AlInPt (space group Pnma, orthorhombic)
functional: ML-r²SCAN
enthalpy of formation: -0.73 eV per atom

In0.5Ga0.5As/In0.25Al0.75As heterostructure, pseudomorphic on GaSb(001)
functional: ML-HSE06 + spin-orbit coupling
remark: this method failed a lab check
valence band discontinuity ΔEv (positive if higher in the first layer): 0.29 eV

Al2Na2SeS3 (space group C2, monoclinic), N_Se, at the chemical potential limit most favorable to the defect
functional: ML-r2SCAN with HSE06 band edges
remark: further charges may be stable
ΔHf (EF = E_VBM + Eg/2): 1.87 eV

Nb(100) (Im-3m)/Zr5Si3(10-10) (P6_3/mcm) stack
functional: ML-r2SCAN+rVV10
remark: this method failed a lab check
interfacial work of separation: 3.99 J m-2

InPt6Co (110) (space group P4/mmm, tetragonal)
functional: ML-r²SCAN
work function φ: 4.88 eV

PdTa2Ba3O9 (space group P-3m1, trigonal)
functional: ML-r2SCAN+U and HSE06
static dielectric constant: 35.9

SnCoGe (space group Cmce, orthorhombic)
functional: ML-GGA-PBEsol
bulk modulus B: 122 GPa

CsAuS5 (space group Ibam)
functional: ML-r²SCAN
predicted energy band gap: 2.19 eV